Machine-learning estimates for real and hypothetical materials.

BaLaAlHfO6 (R3), at 300 K; ML-r2SCAN meta-GGA; median speed of heat-carrying phonons: 2.94 km/s
monoclinic Sc2V4O9 (C2/c), at 300 kelvin; ML-r2SCAN+U; median speed of heat-carrying phonons: 4.10 km/s
trigonal La6CuGe2S14 (P3), at 300 kelvin; ML-r2SCAN meta-GGA; median speed of heat-carrying phonons: 2.43 km/s
triclinic Ho2Co(SO4)2(WO3)2 (P-1), at 300 kelvin; ML-r2SCAN+U; median speed of heat-carrying phonons: 2.34 km/s
rhombohedral Ge3W(VO4)6 (R3), at 300 kelvin; ML-r2SCAN meta-GGA; median speed of heat-carrying phonons: 2.40 km/s
Ba2SnS3F2 (Pnma), at 300 K; ML-r2SCAN+rVV10; median speed of heat-carrying phonons: 2.07 km/s
tetragonal Hg2RuBr6 (P42/mnm), at 300 kelvin; ML-r2SCAN meta-GGA; median speed of heat-carrying phonons: 1.172 km/s
orthorhombic ZnAcAl3O7 (Cmm2), at 300 kelvin; ML-r2SCAN meta-GGA; median speed of heat-carrying phonons: 2.91 km/s
monoclinic Ag2In2Te3S (C2), at 300 kelvin; ML-r2SCAN meta-GGA; median speed of heat-carrying phonons: 1.41 km/s
Ca3MgMn2Si4O14 (P-1), at 300 K; ML-r2SCAN+U; median speed of heat-carrying phonons: 3.40 km/s
rhombohedral Cs2NaYBr6 (R-3m), at 300 kelvin; ML-r2SCAN meta-GGA; median speed of heat-carrying phonons: 1.33 km/s
cubic Bi4PbSe8 (F-43m), at 300 kelvin; ML-r2SCAN meta-GGA; median speed of heat-carrying phonons: 1.114 km/s
orthorhombic InVOF4 (Fdd2), at 300 kelvin; ML-r2SCAN+U; median speed of heat-carrying phonons: 2.54 km/s
orthorhombic Cu4Ag2Sn3Hg3Te12 (Pna21), at 300 kelvin; ML-r2SCAN meta-GGA; median speed of heat-carrying phonons: 1.39 km/s
orthorhombic LiGd3O8 (Amm2), at 300 kelvin; ML-r2SCAN+U; median speed of heat-carrying phonons: 2.70 km/s
tetragonal SrPr2PdS5 (P4/mbm), at 300 kelvin; ML-r2SCAN meta-GGA; median speed of heat-carrying phonons: 2.08 km/s